Estimates for ideal, clean interfaces

ML-predicted r2SCAN+rVV10 predicts that a PrB₆(111) [Pm3̄m]/TiRu(110) [Pm3̄m] junction has a work of separation of 3.2 J/m².
ML-predicted r2SCAN+rVV10 gives a CaCl₂(100) [Pnnm]/BaHCl(001) [P4/nmm] junction a work of separation of 0.23 J/m².